According to ML-HSE06, a substitutional Al impurity at the P site (Al_P) in ordered Sn₀.₅Ge₀.₅P [I4̄2d, #122] (remark: further charges may be stable) has a transition level above valence band (0/-1) of 0.29 eV.
According to ML-HSE06, Hf₃Mo₄Se₁₄ [P312, #149] has a predicted band gap of 1.03 eV.
At the ML-r2SCAN+rVV10 level, Cu₅PdIrTe₇ [R3m, #160] shows an energy of formation of -0.10 eV per atom.
At the ML-r2SCAN level, a dilute Ba solute in Cu [Fm-3m] shows a heat of solution from its element of 4.31 eV.
At the ML-HSE06 level, a substitutional In impurity at the Hg site (In_Hg) in Cu₂HgGeS₄ [Pmn2₁, #31] (remark: further charges may be stable) shows a transition level above valence band (+1/0) of 1.17 eV.
At the ML-HSE06 level, TiAgGe₆PS₁₅ [P1̄, #2] shows a predicted band gap of 2.01 eV.
At the ML-r2SCAN level, the interchange of one In atom and one Er atom in ErInP₂ [P4̄m2, #115] (charge: 0) shows an energy to exchange two nearby atoms of 0.73 eV.
At the ML-HSE06 level, PdTm₂Si₄Se₁₂ [Cmme, #67] (remark: 4f levels left out) shows a predicted band gap of 1.80 eV.
According to ML-r2SCAN+rVV10, Te₂PoO₇ [Pmn2₁, #31] (absolute temperature 300 K) has an isotopically pure lattice thermal conductivity of 2.26 W/(m K).
According to ML-r2SCAN with HSE06 band edges, a substitutional Ga impurity at the Y site (Ga_Y) in CaY₂O₄ [Cmcm, #63] (remark: further charges may be stable) has a transition level above valence band (0/-1) of 4.38 eV.
According to ML-r2SCAN, Sc₅Cu₄In [P4/mmm, #123] has a plasma frequency of 4.39 eV.
At the ML-r2SCAN+rVV10 level, a stack of two CrPS₃ monolayers (remark: this method failed a lab check) shows a work of separation of 0.270 J/m².
At the ML-HSE06 level, the EuGd₃Mg₈Ta₄O₂₄(21̄1̄2) surface [P3̄1c, #163] (from the bulk band edges) shows an ionization potential of 7.38 eV.
According to ML-r2SCAN, Ca₄LaBiTe₄ [I4/m, #87] has a mean electron mass of 0.39 electron masses.
According to ML-r2SCAN, SrZn2O3 [Cmc21] has an electronic permittivity by r2SCAN of 3.76.
At the ML-r2SCAN+U level, Sr₃ScCrO₆ [R3̄c, #167] shows a predicted band gap of 3.33 eV.